amorphous FeYSiB (atomic ratio Fe:Y:Si:B = 60:23:6:11) | ML-DFT-r2SCAN (remark: a learned potential made the glass; the modulus is about 15% above a fully relaxed glass's) | Young's modulus: 90 GPa
β-(In₀.₁₂₅Ga₀.₈₇₅)₂O₃/β-(Al₀.₇₅In₀.₂₅)₂O₃ on a (010) β-Al₁.₅Ga₀.₅O₃ substrate | an ML model of a dielectric-dependent hybrid + spin-orbit coupling (remark: this method failed a lab check) | hole barrier from the first layer into the second: 0.23 eV
Ge3C3Sb2 (P3m1), (0001) surface | an ML model of the study of adsorption in HSE06+D4 (starting from r²SCAN+rVV10's structures) | adsorption energy of HCOO by HSE06+D4: -0.41 eV
SiB4CP4 (Cm) | ML-DFT-r2SCAN | electronic permittivity by r2SCAN: 9.2
P63/mmc La(0001) on R3m RbIO3(11-20) | ML-r²SCAN+rVV10 with HSE06 band edges (remark: this method failed a lab check) | electron barrier: 1.07 eV
orthorhombic KVO(PO₄) (No. 19) | ML-r²SCAN+U (remark: without LO-TO splitting) | highest zone-center phonon: 1183 cm-1
MgLa4Te4 (P-3m1) | ML-r²SCAN+rVV10 | shear modulus: 23.1 GPa
amorphous Si56Ca44 oxide | ML-r²SCAN with HSE06's shift (remark: a learned potential made the glass; this method failed a lab check) | predicted Tauc gap: 6.40 eV
tetragonal CeLaO₂Cl₂ (No. 99) | ML-r²SCAN+rVV10 | electron effective mass: 2.02 m_e
amorphous Si₁₉.₅Al₁₀.₈Y₅.₈O₆₃.₉ | ML-DFT-r2SCAN (remark: a learned potential made the glass) | predicted gap with tail states: 4.64 eV
Li4Ti16FeIrO37 (C2) | ML-r²SCAN+U and HSE06 | electronic permittivity: 4.84
orthorhombic BaRhO₂ (010) (No. 63) | ML-DFT-r2SCAN | surface energy: 0.64 J/m2
Sr5Ir3 (P63/mcm), (0001) surface | ML-DFT-r2SCAN | surface energy: 0.50 J/m2
monoclinic YBiSe₃ (No. 11), Mg incorporated on the Y sublattice (Mg_Y) | ML-DFT-HSE06 (remark: further charges may be stable) | transition level above valence band (0/-1): 0.04 eV
orthorhombic antiperovskite Sr₃SiO, Cl incorporated on the O sublattice (Cl_O) | ML-r²SCAN+rVV10 with HSE06 band edges (remark: further charges may be stable) | transition level above valence band (+1/0): 0.64 eV
rhombohedral LaAu₂O₄ (112̄0) (No. 148), from the bulk band edges | ML-DFT-HSE06 | ionization potential: 6.16 eV
monoclinic MgCoFe₂Mo₂O₈ (No. 5) | ML-DFT-r2SCAN | predicted band gap: 0.16 eV
amorphous Fe44B24W17Mo15 | ML-DFT-r2SCAN (remark: a learned potential made the glass; the modulus is about 15% above a fully relaxed glass's) | Young's modulus: 201 GPa
V7Hg3Mo6O21 (F222) | ML-r²SCAN+U | hole mass: 3.5 m_e
amorphous Te22Se78 | ML-DFT-HSE06 (remark: a learned potential made the glass) | predicted gap without tail states: 1.69 eV
tetragonal Ta₅S₂ (001) (No. 139) | ML-r²SCAN+rVV10 | work function: 3.98 eV
monoclinic Sr₄ZnO₅ (201) (No. 12), from the bulk band edges | ML-DFT-HSE06 | ionization potential: 4.59 eV
orthorhombic Sc₁₃Mn₄In₃Ni₄ (No. 71) | ML-DFT-r2SCAN | plasma frequency: 1.68 eV
amorphous FeZrNiB (atomic ratio Fe:Zr:Ni:B = 70:19:7:4) | ML-DFT-r2SCAN (remark: a learned potential made the glass) | formation energy: 0.03 eV/atom
InAsSb (Sb content 12.5%)/In₀.₁₂₅Al₀.₆₂₅Ga₀.₂₅As₀.₄₃₇₅Sb₀.₅₆₂₅ on a (001) InP substrate | ML-HSE06 + spin-orbit coupling (remark: this method failed a lab check) | electron barrier from the first layer into the second: 1.20 eV
Zn3AlAs3 (P42/nmc) | ML-r²SCAN+rVV10 | predicted band gap: 0.39 eV
rhombohedral Sc₃N (101̄4) (No. 166) | ML-DFT-r2SCAN | work function: 3.12 eV
Sc2PtAl (P4/mmm), neutral Pt vacancy, Pt-rich | ML-DFT-r2SCAN | formation energy: 2.76 eV
tetragonal Mg₃FeTe₄ (No. 115), Mg and Fe on each other's sites, charge: 0 | ML-r²SCAN+rVV10 | energy to exchange two nearby atoms: 0.04 eV
amorphous Si₁₃.₄Al₁₀.₄Y₉.₇B₃.₇O₆₂.₇ | ML-r²SCAN+rVV10 (remark: a learned potential made the glass) | density: 3.34 g/cm³
melilite-type Ba₂MgSi₂O₇ (100), from the bulk band edges | ML-r²SCAN+U | ionization potential: 6.80 eV
Ga4TiO8 (C2/m), Ni on Ga's site, in the growth that favours it most | ML-r²SCAN with HSE06 band edges (remark: further charges may be stable) | formation energy with Fermi level in mid gap: 0.81 eV